Estimates, from a fitted model

# ML-estimated Debye temperature θ_D [K]; ML-estimated formation enthalpy [eV/atom]; ML-estimated thermal conductivity [W/(m K)]
BaRu2P2 | 320 -0.98 18.8
SrGe$_{0.1}$Pt$_{0.9}$ | 200 -0.79 5.7
Ir7Mn3 | 370 -0.19 33.9
Sm1 Sn6 V6 | 390 -0.27 3.21
LaScSn | 250 -0.77 3.56
Co0.2Mn0.8 | 440 -0.09 16.0
O0.04Nb0.76CoSb | 370 -0.39 5.1
Mg1 Ni2 Ti2 | 350 -0.29 14.4
Cu4 Hf1 S1 | 290 -0.44 8.0
LuMnGe | 290 -0.63 3.06
Bi2 Ni1 Pt1 | 180 -0.21 29.3
Ge2 Ir2 Ta1 [Cc] | 220 -0.41 6.7
Dy2 Mg3 Mn24 | 380 -0.06 5.1
In1 Ta3 | 210 -0.03 12.2
Pd$_{0.27}$Rh$_{0.73}$ | 440 0.00 120
O1 Sc6 Te2 | 320 -1.39 3.97
Re1 Sb2 | 280 0.04 11.6
Co1 La1 Ni2 | 240 -0.22 14.3
Ba6SiO8 | 290 -3.05 1.08
Co3 Cr9 Si1 | 540 -0.07 6.3
Cd3 Co1 P1 S6 | 240 -0.59 1.18
In1 Li1 Pd1 | 230 -0.56 55
P1 Pd1 Ti1 | 370 -1.00 5.5
LaGa$_{1.6}$Al$_{0.4}$Pd$_{2}$ | 190 -0.85 13.1